# Output of a DFT surrogate for materials that may not exist (not calculations)

Q: What does ML-r²SCAN with HSE06 band edges give for the Sc_Lu defect in LuSe2 (C2/m, No. 12) (under the most favorable growth conditions for the defect) (remark: further charges may be stable)?
A: The ΔHf (EF = E_VBM + Eg/2) is 0.0 eV.

Task: estimate the ML-r²SCAN with HSE06's shift result for glassy yttrium lanthanum silicon oxynitride (La/(Y+La+Si) = 0.36, Si/(Y+La+Si) = 0.08, N/(N+O) = 0.39) (remark: a learned potential made the glass; this method failed a lab check).
Answer: estimated Tauc gap 3.1 eV

Task: estimate the ML-HSE06 with spin–orbit coupling result for the InxGa1−xAs (x = 0.5625)/AlxGa1−xAs (x = 0.0625) interface, strained to In0.875Al0.125P (001) (remark: this method failed a lab check).
Answer: valence-band edge of the first layer above that of the second layer 0.0 eV

Q: What does ML-r2SCAN give for a film of MoAl5 on 3C-SiC (110)?
A: The interfacial energy is 2.3 J/m^2.

Q: What does ML-r²SCAN on a learned potential's paths give for Cu interstitial migration in BaCuYS3 (Cmcm, No. 63) (ion charge: 1, path: the easiest)?
A: The diffusion barrier is 0.5 eV.

Task: estimate the ML-r²SCAN+rVV10 result for glassy aluminum boron silicon oxynitride (B/(Al+B+Si) = 0.26, Si/(Al+B+Si) = 0.14, N/(N+O) = 0.41) (remark: a learned potential made the glass).
Answer: E 159 GPa

Task: estimate the ML-r²SCAN+rVV10 result for glassy Ti0.64B0.19Si0.11Ta0.06O1.94 (remark: a learned potential made the glass).
Answer: E 94 GPa

Task: estimate the ML-r2SCAN result for the V_As^0 defect in SmTaAs2 (Pnma, No. 62) (arsenic-rich environment).
Answer: formation enthalpy 3.4 eV

Task: estimate the ML-HSE06 result for NaLaSiO4 (Pnma).
Answer: estimated band-gap energy 6.0 eV

Q: What does an ML model of a learned potential give for glassy Sb0.17Te0.37Se0.46?
A: The mass density is 5.3 g/cm^3.

Task: estimate the ML-r2SCAN result for Cu3Re2O7 (P21/c, No. 14) (remark: without LO-TO splitting).
Answer: highest optical phonon frequency at Γ 800 cm^-1

Task: estimate the ML-r2SCAN result for the (001) surface of CsMg3TePS (C2/c).
Answer: specific surface energy 0.3 J/m^2

Task: estimate the ML-r²SCANh result for YN (Fm-3m).
Answer: static dielectric constant ε0 75

Task: estimate the ML-RPBE result for the (221) surface plane of NbGaB (Cmcm, No. 63).
Answer: adsorption energy of atomic hydrogen at the GGA-RPBE level -0.3 eV

Q: What does ML-HSE06 with spin–orbit coupling give for the InP/Ge interface, strained to GaAs (001) (remark: this method failed a lab check)?
A: The valence-band edge of the first layer above that of the second layer is -0.8 eV.

Q: What does ML-r2SCAN give for the amorphous ZrO2/largely disordered SrW interface, interfacial oxygen 4.5 nm⁻² (remark: a learned potential made the glass; this method failed a lab check)?
A: The effective workfunction Φ_eff is 3.4 eV.